Machine-learning estimates, not calculations

According to surrogate DFT-HSE06, As_C-Hf_C in diamond (carbon) has a binding energy (positive if they attract) (As_C(0) + Hf_C(0) + e⁻ → As_C–Hf_C(-1)) of -0.21 eV. At the ML-estimated DFT-HSE06 level, interstitial Cu next to interstitial Na in monoclinic HfO2 (space group P21/c) shows a binding energy (positive if they attract) (Cu_i(+1) + Na_i(+1) → Cu_i–Na_i(+2)) of -0.01 eV. At the estimated DFT-HSE06 level, Cd_Ti-Oᵢ in antiferrodistortive STO shows a binding energy (positive if they attract) (Cd_Ti(0) + O_i(+1) → Cd_Ti–O_i(+1)) of 0.5 eV. According to estimated DFT-HSE06, Br migration by the interstitial mechanism in Cu2O (space group Pn-3m) (cuprite, charge +3) has a migration barrier of 0.86 eV. According to estimated DFT-HSE06, Sc_Al-Oᵢ in wurtzite aluminum nitride has a binding energy (positive if they attract) (Sc_Al(0) + O_i(0) → Sc_Al–O_i(0)) of 0.52 eV. At the ML-predicted DFT-HSE06 level, B on N's site next to interstitial Fe in h-BN (space group P63/mmc) shows a binding energy (positive if they attract) (between neutral defects) of 3.71 eV. According to ML-predicted DFT-HSE06, C_B-Na_B in c-boron arsenide has a binding energy (positive if they attract) (C_B(+1) + Na_B(-2) → C_B–Na_B(-1)) of 1.4 eV. According to ML-estimated DFT-r2SCAN, migration of the W interstitial in YAG (space group Ia3̄d) (garnet, charge state +2) has a migration barrier of 1.37 eV. According to ML-predicted DFT-HSE06, Cᵢ-Mnᵢ in diamond cubic silicon (space group Fd3̄m) (remark: shallow levels aren't counted) has a transition level above valence band (+1/0) of 0.84 eV. At the estimated DFT-HSE06 level, Al_W-Naᵢ in tungstenite (tungsten disulfide) (space group P6₃/mmc) shows a binding energy (positive if they attract) (between neutral defects) of 1.98 eV. At the surrogate DFT-HSE06 level, P on Ge's site next to interstitial vanadium (V, which isn't a vacancy) in diamond-cubic Ge (space group Fd-3m) shows a binding energy (positive if they attract) (between neutral defects) of 0.45 eV. At the ML-DFT-HSE06 level, Re on Zr's site next to interstitial Cu in monoclinic ZrO2 (space group P21/c) shows a binding energy (positive if they attract) (Re_Zr(+2) + Cu_i(+1) → Re_Zr–Cu_i(+3)) of 0.06 eV. According to ML-estimated DFT-HSE06, Ge_Y-Ti_Y in cubic yttria (space group Ia3̄) (remark: shallow levels aren't counted) has a transition level below conduction band (+2/0) of 2.19 eV. At the ML-predicted DFT-HSE06 level, Sc_Mo-Crᵢ in 2H-molybdenum disulphide (space group P6₃/mmc) shows a binding energy (positive if they attract) (Sc_Mo(-2) + Cr_i(+1) → Sc_Mo–Cr_i(-1)) of 1.44 eV. According to ML-predicted DFT-HSE06, Cu_Ga-P_Ga in zinc-blende gallium arsenide has a binding energy (positive if they attract) (between neutral defects) of 2.3 eV. According to ML-predicted DFT-HSE06, Cl on Se's site next to Sr on W's site in 2H-WSe2 (space group P63/mmc) (remark: shallow levels aren't counted) has a transition level above valence band (+1/0) of 0.18 eV. According to ML-predicted DFT-HSE06, As_O-Y_Zr in HZO (space group Pc) (chemically ordered alloy) has a binding energy (positive if they attract) (As_O(-1) + Y_Zr(-1) → As_O–Y_Zr(-2)) of -0.2 eV. At the ML-predicted DFT-HSE06 level, Ga on Si's site next to Nb on Si's site in α-quartz SiO2 (space group P3221) shows a binding energy (positive if they attract) (Ga_Si(0) + Nb_Si(+1) → Ga_Si–Nb_Si(+1)) of 0.4 eV. At the ML-estimated DFT-HSE06 level, diffusion of the As_Te-V_Te complex in zinc telluride (space group F4̄3m) (zinc-blende, charge state 0) shows a migration barrier of 1.71 eV. According to surrogate DFT-r2SCAN, migration of the I interstitial in germania (space group P3₁21) (α-quartz, charge state +3) has a migration barrier of 1.01 eV. According to ML-estimated DFT-HSE06, Ge_Ti-Kᵢ in anatase titanium dioxide (space group I4₁/amd) has a binding energy (positive if they attract) (between neutral defects) of 0.13 eV. At the estimated DFT-HSE06 level, Cd_Si-Zr_Hf in zircon-type hafnium silicate (remark: shallow levels aren't counted) shows a transition level above valence band (+1/0) of 0.53 eV. According to ML-DFT-HSE06, Cd_Ga-V_Ga in beta-gallium(III) oxide (space group C2/m) has a binding energy (positive if they attract) (Fermi level at mid-gap) of -0.29 eV. According to ML-DFT-HSE06, As_Si-Sc_Si in beta-silicon nitride has a binding energy (positive if they attract) (Fermi level at mid-gap) of 0.74 eV.